# Surrogate-model predictions (not calculations)

ML-r²SCAN run on orthorhombic Li2Ni2H5 (space group Imma, orthorhombic) finished: estimated band gap = 0.0 eV
ML-r²SCAN run on rhombohedral CrFe3O6 (space group R3, rhombohedral) finished: shear modulus G = 97 GPa
ML-r2SCAN+U run on monoclinic Lu4MoW5O20 (space group C2/m, monoclinic) finished: hole effective mass m_h* = 5 m_0
ML-r2SCAN+rVV10 with HSE06 band edges run on TiAl(101)/corundum-type In2O3(11−20) interface finished: Φ_Bn = -0.7 eV
ML-r²SCAN run on PdGa5 on Si(110) finished: interface energy per unit area = 0.6 J/m²
ML-HSE06 on a learned potential's paths run on monoclinic AlTeO4 (space group C2/m, monoclinic), O vacancy hopping, ion charge: -2, path: the easiest finished: migration barrier = 1.0 eV
ML-HSE06+SOC run on junction between GaSb and In0.125Ga0.875As0.0625Sb0.9375, coherently strained to (110)-oriented InAs (remark: this method failed a lab check) finished: CBO (In0.125Ga0.875As0.0625Sb0.9375 − GaSb) = -0.2 eV
ML-r2SCAN+rVV10 run on Se0.62Te0.27Ag0.11 glass (remark: a learned potential made the glass) finished: Young's modulus of elasticity = 21 GPa
ML-r²SCAN run on Na3BaSb4O12 (space group C2/m) finished: electrical resistivity at 300 K = 33 μΩ·cm
ML-r²SCAN run on orthorhombic Ac3CoSi5 (space group Fdd2, orthorhombic) finished: estimated band gap = 0.0 eV
ML-r²SCAN run on Na on β-Ga2O3(001) finished: interface energy per unit area = -1.8 J/m²
ML-r²SCAN run on a-HfO2 covered by AlIr (remark: a learned potential made the glass) finished: rigid work of separation = 2.7 J/m²
ML-r2SCAN+rVV10 run on CdInGaSe4 in bilayer form (remark: this method failed a lab check) finished: work of adhesion = 0.27 J/m²
ML-r²SCAN run on Ag2Au3Sn2 (space group C2/m) finished: estimated band gap = 0.0 eV
ML-r²SCAN run on hexagonal Sr8Al2Au10C7 (space group P-62m, hexagonal), (10-10) surface finished: surface formation energy = 0.7 J/m²
ML-RPBE run on rhombohedral V3Cr3Ge2 (space group R32, rhombohedral), (0001) surface finished: RPBE ΔE_ads(*O) = -2.2 eV
ML-r²SCAN run on monoclinic KS9 (space group C2, monoclinic) finished: hole effective mass m_h* = 2.8 m_0
ML-r2SCAN+D3 run on amorphous As11Si7S82 (remark: a learned potential made the glass) finished: estimated E_g excluding tail states = 2.4 eV
ML-r2SCAN+rVV10 run on monoclinic Ca2Sn2As3P (space group C2, monoclinic), (1 0 2) surface finished: VBM depth below vacuum = 4.7 eV
an ML model of the study of a defect (r2SCAN+rVV10, against HSE06's band edges) run on monoclinic Bi3SbTe6 (space group P21/m, monoclinic), Cu in an interstitial position (remark: further charges may be stable) finished: ΔH_f of the defect at E_F = E_VBM + E_g/2 in its most favorable growth limit = 0.3 eV
ML-r2SCAN+rVV10 run on cubic Co2MnSi(110)/fcc Ni(100) interface (remark: this method failed a lab check) finished: interfacial work of separation = 4.8 J/m²
ML-r²SCAN run on S0.68Hf0.32 glass (remark: a learned potential made the glass) finished: static dielectric constant = 17
an ML model of a dielectric-dependent hybrid+SOC run on Ba0.5Pb0.5HfO3/LaAl0.25Y0.75O3 on PbHf0.75Sn0.25O3(001) (remark: this method failed a lab check) finished: CBO (LaAl0.25Y0.75O3 − Ba0.5Pb0.5HfO3) = 2.0 eV
an ML model of a dielectric-dependent hybrid+SOC run on junction between Sr0.5Pb0.5HfO3 and BaTi0.25Ge0.75O3, coherently strained to (001)-oriented LaScO3 (remark: this method failed a lab check) finished: VBO (Sr0.5Pb0.5HfO3 − BaTi0.25Ge0.75O3) = 0.7 eV
ML-HSE run on FH4B5O6(OH)4·2H2O (space group Aea2) finished: estimated band gap = 7.9 eV
ML-HSE run on AgLu2AsS2 (space group I-4m2), (116) surface, from the bulk band edges finished: VBM depth below vacuum = 4.8 eV
ML-r²SCAN run on trigonal Tl3Si26 (space group P3m1, trigonal), (Si_Tl + Tl_Si) defect complex, charge: 0 finished: defect formation energy E_form of a closely spaced antisite pair = 1.8 eV
ML-r2SCAN+rVV10 with HSE06 band edges run on Be(0001)/Sc2Si2O7(110) interface finished: Φ_Bn = 2.0 eV
ML-r2SCAN+rVV10 run on Ru(0001)/Ta-terminated Ta2N(0001) interface (remark: this method failed a lab check) finished: interfacial work of separation = 6.3 J/m²
ML-HSE06+SOC run on Al0.0625Ga0.9375As0.4375Sb0.5625/Al0.25Ga0.75As0.5Sb0.5 on InAs0.25P0.75(110) (remark: this method failed a lab check) finished: VBO (Al0.0625Ga0.9375As0.4375Sb0.5625 − Al0.25Ga0.75As0.5Sb0.5) = 0.1 eV
ML-r2SCAN+U run on cubic MoWO4 (space group F-43m, cubic) finished: formation enthalpy = -1.9 eV per atom
ML-r2SCAN+rVV10 with HSE06 band edges run on P42/mnm GeO2(100) on P42/mnm CoF2(110) finished: VBO (GeO2 − CoF2) = -1.1 eV